Properties predicted by machine learning for real and hypothetical materials (not simulated directly):

With ML-DFT (r2SCAN), we obtain for Hf₂Cr₇Te₉ (space group Pmmn) an estimated E_gap of 0.00 eV.
Calculations on Na (110) on ZrC (001) (rock salt structure) with ML-r²SCAN+rVV10 (remark: this method failed a lab check) yield an interface separation energy of 0.87 J/m2.
Calculations on the a-Al₀.₆In₀.₄O₁.₂₉N₀.₁₄/GaN interface with ML-r²SCAN with hybrid band edges (remark: a learned potential made the glass; this method failed a lab check) yield an electron tunneling barrier of -0.15 eV.
Calculations on a neutral O vacancy in YLaO₂ (space group R3̄m) (O-rich growth conditions) with ML-DFT (r2SCAN) yield an E_f of 6.87 eV.